According to ML-HSE06, ZnCo2V2O8 (space group C2/m) has an ion-clamped dielectric constant of 4.53.
According to ML-r2SCAN, Y9Mg6ZnIn6Ag6 (space group P-3m1) has a rigidity modulus of 33.8 GPa.
According to ML-r²SCAN+rVV10, amorphous Ti0.71K0.2Nb0.09O1.745 (remark: a learned potential made the glass) has a mass density (ρ) of 3.77 g cm⁻³.
According to ML-r2SCAN, AcCoH6 (space group R-3m) has an effective mass of electrons of 0.75 mₑ.